Properties predicted by machine learning for materials that may not exist (not simulated directly):

Calculations on the (001) surface of Ba2 La1 Mo1 O6 in C2/m, #12 with ML-DFT-r2SCAN yield an energy of occupied surface states above the valence band maximum of 0.213 eV.

Calculations on Ca1 S6 Ti1 W1 in P-31c, #163 with ML-r²SCAN shifted to the HSE06 gap yield an estimated absorption onset energy minus bandgap of 0.157 eV.